bilayer CdBr(OH)
functional: ML-r²SCAN+rVV10
remark: this method failed a lab check
work of separation: 0.279 J/m²

TaW2N5 (P3)
functional: ML-r2SCAN
shear modulus: 156 GPa

(100)-oriented Ag4 Ba3 Ge4 surface (Immm)
functional: an ML model of the study of adsorption in HSE06+D4 (starting from r²SCAN's structures)
adsorption energy of CO by HSE06+D4: -0.93 eV

Al0.625Ga0.375P/GaAs0.9375P0.0625 heterostructure, pseudomorphic on GaAs(001)
functional: ML-HSE06 with spin–orbit coupling
remark: this method failed a lab check
electron barrier from the first layer into the second: 0.19 eV

Os1 Se6 Si1 Sr2 (P21)
functional: ML-r2SCAN
formation energy: -1.14 eV per atom

Al4 Mo5 P12 Re1 (P3m1)
functional: ML-PBEsol
formation energy: -0.58 eV per atom

chalcopyrite CuBS2, substitutional Se impurity at the S site
functional: an ML model of the study of a defect (r²SCAN, against HSE06's band edges)
remark: further charges may be stable
defect's formation energy in mid-gap, under the growth that favours it: 0.29 eV

ordered Cs0.5Na0.5Ca3GeAs (P2/m)
functional: ML-r2SCAN
electronic permittivity: 8.01

AlAs(110)–YPt3 interface
functional: ML-r2SCAN
interface energy: 0.25 J/m²

Ca2Gd2O5 (P21/c)
functional: ML-r2SCAN
mean lattice thermal conductivity with one isotope of each element at 300 K by the Boltzmann equation in r2SCAN: 2.38 W/(m K)

C33 Si31 (P-43m), temperature: 300
functional: ML-r2SCAN
mean lattice thermal conductivity with one isotope of each element at 300 K by the Boltzmann equation in r2SCAN: 307 W/(m K)

Gd2 O6 Te1 (P212121), Gd_i diffusion, ion charge: 3, path: the easiest
functional: ML-HSE06 on a learned potential's paths
migration barrier: 1.10 eV

Cr1 O6 Sc2 Sm1 (R3)
functional: ML-r²SCAN+U
remark: without LO-TO splitting
highest zone-center phonon: 676 cm⁻¹

Ag2 Ba2 S5 U1 (C2/m)
functional: ML-r²SCAN+rVV10
bulk modulus: 53 GPa

As1 In1 O3 (Pnma), temperature: 300
functional: ML-r²SCAN+rVV10
mean lattice thermal conductivity with one isotope of each element at 300 K by the Boltzmann equation in r2SCAN: 8.0 W/(m K)

(010)-oriented Cs1 S4 Si1 Tb1 surface (Pna21)
functional: ML-r2SCAN
surface energy: 0.23 J/m²